Task: estimate the ML-r2SCAN+U+rVV10 result for CoAs3O8 [R-3m, #166].
Answer: estimated volume deformation potential of the band gap aV 0.06 eV

Q: What does ML-r²SCAN give for TiCuGe2 [P4/nmm, #129]?
A: The atomic volume is 14.8 Å3/atom.

Q: What does ML-r2SCAN+rVV10 and r2SCAN give for Ra4Sn2Ge3Te9 [P-1, #2]?
A: The intensity of the strongest infrared line is 487 km/mol.

Q: What does ML-r2SCAN+U shifted to the HSE06 gap give for Li4V5ZnMo2O19 [Pm]?
A: The estimated absorption onset relative to the band gap is 0.129 eV.